Surrogate-model predictions for possibly hypothetical materials:

When Sr4Mn3O7(AlO3) (Amm2, #38) is calculated with ML-r2SCAN+U, the Curie Weiss temperature is -73 K.

When MnFeHf2O6 (P1, #1) is calculated with ML-r2SCAN+U shifted to the HSE06 gap, the direct absorption at 589 nm is 0.0 per μm.